Estimates for ideal, clean interfaces

1. Pm-3n Nb3Ge(100) on I-4 Zr3Te(100): estimated r2SCAN+rVV10 work of separation per unit area 3.3 J m⁻²